Approximate values from a learned model (not calculations).

With ML-RPBE, we obtain for the (110) surface of AlFe3Ag2Sn2S5 (Imm2) a RPBE adsorption energy of OH of -0.3 eV.
With ML-DFT-r2SCAN, we obtain for a dilute Cu solute in hafnium (P6_3/mmc) a heat of solution ΔH_sol from the pure element of 0.7 eV.